Properties predicted by machine learning for known or invented materials:

When KTl<sub>2</sub>OsSb<sub>8</sub> (potassium thallium osmium antimonide) [#10] is calculated with ML-r2SCAN+rVV10, the formation energy is -0.05 eV per atom. We ran ML-r2SCAN+rVV10 with HSE06 band edges on the P-1 HfZrO<sub>4</sub>(001) [baddeleyite (001)]/R-3c Al<sub>2</sub>O<sub>3</sub>(01-12) interface, fit 2 and found that its valence offset (film less substrate) is 0.37 eV. We ran ML-r2SCAN meta-GGA on Sc4Ni3Ir [Pmmm] and found that its formation energy is -0.64 eV per atom. We ran ML-r2SCAN with HSE06's shift on amorphous (P<sub>2</sub>O<sub>5</sub>)<sub>0.5</sub>(La<sub>2</sub>O<sub>3</sub>)<sub>0.37</sub>(Ta<sub>2</sub>O<sub>5</sub>)<sub>0.13</sub> (remark: a learned potential made the glass; this method failed a lab check) and found that its estimated Tauc gap is 5.85 eV.